Machine-learning estimates, not calculations

Formula; Method; Work of separation [J/m²]
P41212 Ti5Si4(001) on C2/m Nb2Se(001); ML-predicted r2SCAN+rVV10; 2.39